Surrogate-model predictions

P63/mmc Co(0001) on P63/mmc WSe2(0001) was studied in surrogate r²SCAN+rVV10 (remark: this method failed a lab check: work of separation), where its ideal work of separation (W_sep) equals 0.88 J m-2.
Within surrogate r²SCAN+rVV10, CuZn(110) on top of Ru-terminated RuSi(111) (caesium chloride type) (remark: this method has passed no lab check, and failed one on pairs that react) is found to have a separation work of 3.01 J m-2.
Within surrogate r²SCAN+rVV10, rhombohedral NaScO2(10-14) with a tetragonal NbPd3(112) overlayer (remark: this method failed a lab check: work of separation) is found to have an ideal work of separation (W_sep) of 1.14 J m-2.
α-BaCu2S2(101) with an InSe(0001) (P-6m2) overlayer was studied in surrogate r²SCAN+rVV10, where its ideal work of separation (W_sep) equals 0.39 J m-2.
Within surrogate r²SCAN+rVV10, P-62m Pd2Si(0001) on P-3m1 SnS2(0001) (remark: this method failed a lab check: work of separation) is found to have an ideal work of separation (W_sep) of 1.11 J m-2.
cubic InAs(100) with a hexagonal Ti(10-10) overlayer was studied in surrogate r²SCAN+rVV10 (remark: this method failed a lab check: work of separation), where its ideal work of separation (W_sep) equals 3.06 J m-2.
B2 ErMg(111) with a CsCl-type TmTl(111) overlayer was studied in surrogate r²SCAN+rVV10, where its ideal work of separation (W_sep) equals 2.61 J m-2.
trigonal La2O3(01-11) with an antifluorite Rh2P(110) overlayer was studied in surrogate r²SCAN+rVV10 (remark: this method failed a lab check: work of separation), where its ideal work of separation (W_sep) equals 1.02 J m-2.
Pa-3 RuS2(100) on Pm-3m SrTiO3(100) was studied in surrogate r²SCAN+rVV10, where its ideal work of separation (W_sep) equals 0.93 J m-2.
Within surrogate r²SCAN+rVV10, Tl(0001) on top of Ta-terminated TaN(0001) (tungsten carbide structure) (remark: this method has passed no lab check, and failed one on pairs that react) is found to have a separation work of 2.47 J m-2.
Fm-3m Rh(110) on P21212 Pd7Se4(010) was studied in surrogate r²SCAN+rVV10, where its ideal work of separation (W_sep) equals 3.15 J m-2.
hexagonal CrSb(0001) with a cubic RuAl(110) overlayer was studied in surrogate r²SCAN+rVV10, where its ideal work of separation (W_sep) equals 2.91 J m-2.
Within surrogate r²SCAN+rVV10, rhombohedral Al2O3(0001) with a rhombohedral KPrTe2(0001) overlayer is found to have an ideal work of separation (W_sep) of 0.82 J m-2.
P63/mmc CrSb(0001) on P42/mnm GeO2(100) was studied in surrogate r²SCAN+rVV10 (remark: this method failed a lab check: work of separation), where its ideal work of separation (W_sep) equals 1.23 J m-2.
Within surrogate r²SCAN+rVV10, Fm-3m Ba2MgWO6(100) on Pm-3m ScF3(100) is found to have an ideal work of separation (W_sep) of 1.92 J m-2.
Within surrogate r²SCAN+rVV10, C2/m Hf2Te(001) on I4/mmm Sr2ZnN2(001) (remark: this method failed a lab check: work of separation) is found to have an ideal work of separation (W_sep) of 1.35 J m-2.
Within surrogate r²SCAN+rVV10, cubic Rb2O(111) with a cubic Nb3Sn(111) overlayer (remark: this method failed a lab check: work of separation) is found to have an ideal work of separation (W_sep) of 0.42 J m-2.
monoclinic TaAs2(10-1) with a marcasite-type CuSe2(101) overlayer was studied in surrogate r²SCAN+rVV10, where its ideal work of separation (W_sep) equals 0.77 J m-2.
Within surrogate r²SCAN+rVV10, Pbcn FeAl3Si2(001) on Fdd2 Sr3P4(100) (remark: this method failed a lab check: work of separation) is found to have an ideal work of separation (W_sep) of 1.83 J m-2.
Within surrogate r²SCAN+rVV10, skutterudite IrAs3(100) with a β-KBiS2(10-14) overlayer is found to have an ideal work of separation (W_sep) of 0.49 J m-2.
Within surrogate r²SCAN+rVV10, monazite-type LaVO4(001) with a hexagonal Nd(0001) overlayer (remark: this method failed a lab check: work of separation) is found to have an ideal work of separation (W_sep) of 1.67 J m-2.
tetragonal AgAlS2(103) with an α2-Ti3Al(0001) overlayer was studied in surrogate r²SCAN+rVV10 (remark: this method failed a lab check: work of separation), where its ideal work of separation (W_sep) equals 2.54 J m-2.
Within surrogate r²SCAN+rVV10, cubic GaP(110) with a hexagonal FeSn(20-21) overlayer (remark: this method failed a lab check: work of separation) is found to have an ideal work of separation (W_sep) of 1.21 J m-2.
cubic NdB6(111) with a cubic Co2MnSi(111) overlayer was studied in surrogate r²SCAN+rVV10, where its ideal work of separation (W_sep) equals 3.07 J m-2.